According to ML-r2SCAN meta-GGA, InAlP₂ (001) with a TiB overlayer has a specific interfacial energy of 0.72 J m-2.

According to ML-r2SCAN meta-GGA, c-BN (001) with a ZrPt₃ overlayer has a specific interfacial energy of 4.10 J m-2.

At the ML-r2SCAN meta-GGA level, Si (110) with a PtGe₂ overlayer, with interfacial C shows a specific interfacial energy of 0.77 J m-2.

At the ML-r2SCAN meta-GGA level, β-Ga₂O₃ (100) with a Ti₃AlC₂ overlayer shows a specific interfacial energy of -3.65 J m-2.

At the ML-r2SCAN meta-GGA level, Mg on β-Ga2O3(010) shows a specific interfacial energy of -3.73 J m-2.

At the ML-r2SCAN meta-GGA level, Ge (001) with a RuGa overlayer shows a specific interfacial energy of 0.71 J m-2.

According to ML-r2SCAN meta-GGA, Ti2AlN on GaN(10-10) has a specific interfacial energy of -1.51 J m-2.

According to ML-r2SCAN meta-GGA, diamond (001) with a Mo₂B overlayer has a specific interfacial energy of 4.31 J m-2.

According to ML-r2SCAN meta-GGA, InGaAs₂ (001) with a MnPt₃ overlayer has a specific interfacial energy of 0.70 J m-2.

At the ML-r2SCAN meta-GGA level, Zr3Si2 on CdTe(001) shows a specific interfacial energy of 0.33 J m-2.

At the ML-r2SCAN meta-GGA level, 4H-SiC (0001̄) with a Ni₂Si overlayer shows a specific interfacial energy of 1.90 J m-2.

At the ML-r2SCAN meta-GGA level, GaN (0001) with a NbSn₂ overlayer shows a specific interfacial energy of 1.39 J m-2.